compound & space group & system & theory & cutoff frequency for 90% of the phonon heat transport [1/cm] \\
\hline
zinc tantalum sulfide (Zn$_{4}$Ta$_{2}$S$_{9}$) & P$\bar{3}$c1 & calculated at 300 K & ML-r²SCAN+U & 130 \\